Estimated by a model fitted to DFT

Calculations on P6/mmm NbB2(0001) on P6/mmm ScB2(0001) with ML-predicted r2SCAN+rVV10 yield a work per unit area to separate the interface into two free surfaces of 8.2 J m-2.
With ML-predicted r2SCAN+rVV10, we obtain for rhombohedral TlErS₂(0001)/cubic BAs(111)B a work per unit area to separate the interface into two free surfaces of 0.3 J m-2.
With ML-predicted r2SCAN+rVV10, we obtain for P21/m TaSe3(001) on Pm-3m Ca3SnO(110) (remark: this method failed a lab check: work of separation) a work per unit area to separate the interface into two free surfaces of 1.4 J m-2.
Calculations on an Al₃Sc(111) coating on YB-terminated YB₂(11−21) with ML-predicted r2SCAN+rVV10 (remark: this method has passed no lab check, and failed one on pairs that react) yield a reversible work per unit area to separate the interface into two free surfaces of 2.5 J m-2.
Calculations on Pm-3m PdCu3(100) on Pm-3m YMg(110) with ML-predicted r2SCAN+rVV10 yield a work per unit area to separate the interface into two free surfaces of 3.3 J m-2.
With ML-predicted r2SCAN+rVV10, we obtain for cubic SrTl(110)/L12 NbRh₃(110) a work per unit area to separate the interface into two free surfaces of 3.1 J m-2.
With ML-predicted r2SCAN+rVV10, we obtain for bcc Cs(110)/body-centered cubic Ag₃PO₄(110) (remark: this method failed a lab check: work of separation) a work per unit area to separate the interface into two free surfaces of 1.5 J m-2.
With ML-predicted r2SCAN+rVV10, we obtain for Fm-3m Pd(111) on P4/mbm RbAlF4(001) (remark: this method failed a lab check: work of separation) a work per unit area to separate the interface into two free surfaces of 0.2 J m-2.
With ML-predicted r2SCAN+rVV10, we obtain for hexagonal Zn(0001)/tetragonal Hf₃Si₂(110) a work per unit area to separate the interface into two free surfaces of 3.1 J m-2.
Calculations on α-Ti₃SiC₂(10-12)/face-centered cubic Al(100) with ML-predicted r2SCAN+rVV10 yield a work per unit area to separate the interface into two free surfaces of 2.8 J m-2.
Calculations on cubic Ta₃Al₂C(100)/MgCu2-type ScNi₂(100) with ML-predicted r2SCAN+rVV10 yield a work per unit area to separate the interface into two free surfaces of 4.4 J m-2.
With ML-predicted r2SCAN+rVV10, we obtain for tetragonal TiAl₃(101)/TiSi₂(010) [Cmcm] a work per unit area to separate the interface into two free surfaces of 3.4 J m-2.
With ML-predicted r2SCAN+rVV10, we obtain for cubic RuAl(110)/cubic KCl(110) (remark: this method failed a lab check: work of separation) a work per unit area to separate the interface into two free surfaces of 0.6 J m-2.
With ML-predicted r2SCAN+rVV10, we obtain for tetragonal Ti₅Se₄(110)/orthorhombic LaLuO₃(100) (remark: this method failed a lab check: work of separation) a work per unit area to separate the interface into two free surfaces of 1.3 J m-2.
With ML-predicted r2SCAN+rVV10, we obtain for hexagonal AuSn(0001)/hexagonal Mg(0001) a work per unit area to separate the interface into two free surfaces of 2.2 J m-2.
Calculations on orthorhombic TiSi(001)/orthorhombic Cu₃Sn(021) with ML-predicted r2SCAN+rVV10 yield a work per unit area to separate the interface into two free surfaces of 2.2 J m-2.